Estimates for ideal, clean interfaces

ML-estimated r2SCAN+rVV10 predicts that a film of P21/m Ta2Se3 (10-1) on C2/m Nb2Se (100) has a work of separation of 1.07 J/m². ML-estimated r2SCAN+rVV10 gives a film of P63/mmc Ru (0001) on Pm-3m PdCu3 (100) a work of separation of 3.97 J/m². ML-estimated r2SCAN+rVV10 gives P-62m TaN(10-11) on Fm-3m LiBr(110) (remark: this method failed a lab check: work of separation) a work of separation of 1.07 J/m². ML-estimated r2SCAN+rVV10 gives a film of I-4 Ni3P (110) on I4/mmm Ba2ZnN2 (101) (remark: this method failed a lab check: work of separation) a work of separation of 0.8 J/m². ML-estimated r2SCAN+rVV10 gives a film of R-3m MgAl2Se4 (0001) on P63/mmc WSe2 (0001) a work of separation of 0.25 J/m². ML-estimated r2SCAN+rVV10 predicts that NiSi (011) covered by Mg (0001) (remark: this method has passed no lab check, and failed one on pairs that react) has a work of separation of 2.24 J/m². ML-estimated r2SCAN+rVV10 gives a film of Fm-3m HfN (100) on P63/mmc Ti2AlN (10-10) a work of separation of 1.39 J/m². ML-estimated r2SCAN+rVV10 predicts that P6/mmm TiB2(0001) on Pn-3m Cu2O(111) (remark: this method failed a lab check: work of separation) has a work of separation of 4.01 J/m². ML-estimated r2SCAN+rVV10 predicts that a film of Fd-3m LaRu2 (111) on P-3m1 CaMg2N2 (0001) (remark: this method failed a lab check: work of separation) has a work of separation of 1.38 J/m². ML-estimated r2SCAN+rVV10 gives a film of Fm-3m Ir (100) on I4/mmm Na2HgO2 (001) (remark: this method failed a lab check: work of separation) a work of separation of 0.64 J/m². ML-estimated r2SCAN+rVV10 predicts that a film of Im-3m Li (100) on Cmcm YGe3 (021) has a work of separation of 1.9 J/m². ML-estimated r2SCAN+rVV10 gives P42/mnm FeF2(001) on F-43m YNiBi(100) a work of separation of 1.68 J/m². ML-estimated r2SCAN+rVV10 predicts that C54-type TiSi2 (001) covered by Pt3Sn (111) (remark: this method has passed no lab check, and failed one on pairs that react) has a work of separation of 3.69 J/m². ML-estimated r2SCAN+rVV10 gives P6/mmm YSi2(10-11) on P63/mmc Ti2GaN(0001) a work of separation of 3.7 J/m². ML-estimated r2SCAN+rVV10 predicts that a film of P63/mmc Mg (0001) on Cmcm CaSO4 (001) (remark: this method failed a lab check: work of separation) has a work of separation of 0.35 J/m². ML-estimated r2SCAN+rVV10 gives a film of P-31c Ti6O (10-10) on Pm-3m PdCu3 (111) a work of separation of 3.64 J/m². ML-estimated r2SCAN+rVV10 gives a film of P63/mmc Dy (10-11) on Fm-3m BaF2 (111) (remark: this method failed a lab check: work of separation) a work of separation of 0.85 J/m². ML-estimated r2SCAN+rVV10 predicts that Bi2O3 (−101) covered by K (110) (remark: this method failed a lab check: a work of adhesion's change between two substrates) has a work of separation of 0.65 J/m². ML-estimated r2SCAN+rVV10 predicts that a film of Pm-3m CoGa (110) on P-4m2 Si3Ge (110) [diamond structure (100)] (remark: this method failed a lab check: work of separation) has a work of separation of 2.56 J/m². ML-estimated r2SCAN+rVV10 gives a film of P-3m1 CaMg2Sb2 (10-11) on Pbca ZnAs (001) a work of separation of 0.87 J/m². ML-estimated r2SCAN+rVV10 predicts that a film of Pm-3m NdHg (110) on R-3m NaScO2 (10-11) (remark: this method failed a lab check: work of separation) has a work of separation of 1.24 J/m². ML-estimated r2SCAN+rVV10 predicts that a film of R-3m Sr3V2O8 (0001) on R-3 MgPdF6 (01-12) has a work of separation of 0.65 J/m². ML-estimated r2SCAN+rVV10 gives a film of Im-3m W (111) on P-3m1 NiTe2 (0001) a work of separation of 2.51 J/m². ML-estimated r2SCAN+rVV10 predicts that Zn(0001) on WO2(111) (tugarinovite structure) (remark: this method has passed no lab check, and failed one on pairs that react) has a work of separation of 0.88 J/m². ML-estimated r2SCAN+rVV10 predicts that a film of Pbca HfO2 (011) on Pmc21 AlGaN2 (100) [wurtzite (11-20)] has a work of separation of 2.07 J/m². ML-estimated r2SCAN+rVV10 predicts that Pmmn Ag3Sn(001) on P-31m CaSb2O6(11-20) (remark: this method failed a lab check: work of separation) has a work of separation of 1.12 J/m². ML-estimated r2SCAN+rVV10 predicts that Ti2N (101) covered by RuAl (110) (remark: this method has passed no lab check, and failed one on pairs that react) has a work of separation of 3.62 J/m². ML-estimated r2SCAN+rVV10 predicts that a film of P6/mmm LaZn5 (10-10) on Immm Ti3B4 (001) has a work of separation of 2.92 J/m². ML-estimated r2SCAN+rVV10 predicts that Pbcn AlTaO4(010) on Pnma Ca2Ge(100) has a work of separation of 1.44 J/m². ML-estimated r2SCAN+rVV10 predicts that P-6m2 GaSe(0001) on P-3m1 Ag2BaS2(0001) has a work of separation of 0.4 J/m². ML-estimated r2SCAN+rVV10 predicts that Fm-3m Al(100) on Fd-3m Si(100) (remark: this method failed a lab check: work of separation) has a work of separation of 2.61 J/m². ML-estimated r2SCAN+rVV10 gives Fm-3m Co2FeAl(111) on Fd-3m LaRu2(111) a work of separation of 3.41 J/m².